ML-r²SCAN+U gives hexagonal Re3InO12 (P63/m) an energy of the lowest non-ferromagnetic order relative to the ferromagnetic state of 0 meV per magnetic atom.
ML-PBEsol predicts that Zn8Fe15WTe32 (R-3m) has an energy of the lowest non-ferromagnetic order relative to the ferromagnetic state of -13 meV per magnetic atom.
ML-r2SCAN gives orthorhombic CrYSi (Pnma) an energy of the lowest non-ferromagnetic order relative to the ferromagnetic state of -259 meV per magnetic atom.
ML-r2SCAN predicts that monoclinic Ca9La2Ge3Ir6Pt4 (C2) has an energy of the lowest non-ferromagnetic order relative to the ferromagnetic state of 0 meV per magnetic atom.
ML-r2SCAN predicts that Ca3Ru4Zn13 (C2/m) has an energy of the lowest non-ferromagnetic order relative to the ferromagnetic state of -1 meV per magnetic atom.
ML-r2SCAN predicts that tetragonal PdCo3GaMn12Mg8 (I4/mcm) has an energy of the lowest non-ferromagnetic order relative to the ferromagnetic state of -23 meV per magnetic atom.
ML-r2SCAN gives tetragonal Fe14YP (I41/amd) an energy of the lowest non-ferromagnetic order relative to the ferromagnetic state of 74 meV per magnetic atom.
ML-r2SCAN predicts that tetragonal Cu4ZnNb2Ba7 (P4/mmm) has an energy of the lowest non-ferromagnetic order relative to the ferromagnetic state of -4 meV per magnetic atom.
ML-r²SCAN+U predicts that monoclinic TaMnScSrO6 (P21) has an energy of the lowest non-ferromagnetic order relative to the ferromagnetic state of -5 meV per magnetic atom.
ML-r²SCAN+rVV10 gives rhombohedral CrSi24Ge7Te32 (R3m) an energy of the lowest non-ferromagnetic order relative to the ferromagnetic state of 1 meV per magnetic atom.
ML-r²SCAN+rVV10 gives Hf4Ni3Sb8 (P-4m2) an energy of the lowest non-ferromagnetic order relative to the ferromagnetic state of 0 meV per magnetic atom.
ML-r²SCAN+U gives monoclinic Co6Np3Lu6KO30 (P21) an energy of the lowest non-ferromagnetic order relative to the ferromagnetic state of -1 meV per magnetic atom.
ML-r2SCAN gives rhombohedral Al4Au2NiMg (R-3m) an energy of the lowest non-ferromagnetic order relative to the ferromagnetic state of 0 meV per magnetic atom.
ML-r²SCAN+rVV10 gives rhombohedral Sn2Ru8Fe2Mg5Si3 (R-3m) an energy of the lowest non-ferromagnetic order relative to the ferromagnetic state of -41 meV per magnetic atom.
ML-r2SCAN predicts that cubic Co6MnSb (Fm-3m) has an energy of the lowest non-ferromagnetic order relative to the ferromagnetic state of 55 meV per magnetic atom.
ML-r2SCAN gives tetragonal W2Ag4Co2In4Zr (P4/nmm) an energy of the lowest non-ferromagnetic order relative to the ferromagnetic state of -13 meV per magnetic atom.